Estimates, from a fitted model

For each compound: ML-estimated band-gap energy [eV]; ML-estimated highest optical phonon frequency [cm⁻¹]
Al0.06In0.94P, 1.51, 367
InPdS, 0.89, 314
CeSRuSe2, 0.49, 325
TlFeAgSe3, 0.69, 256
Sr2Fe0.8Cu0.2O4, 0.76, 650
GdGa3Fe4O12, 2.16, 721
BN0.95O0.05, 5.72, 1400
LiGa0.23In0.77Te2, 1.78, 343
Ge0.75Si0.25C, 2.69, 872
Rb2PtO3 (C2/m, no. 12), 1.50, 633
Li2.6K0.4SbS4, 2.69, 451
SrCu2S2 (I41/amd, no. 141), 2.73, 315
Sr0.2Ba0.8O (Fm-3m, no. 225), 4.14, 263
Cd0.06In0.93Te0.07As0.94, 0.56, 225
Li2SiTeO6, 5.12, 875
GaTl0.3Cs0.7Se2, 2.15, 290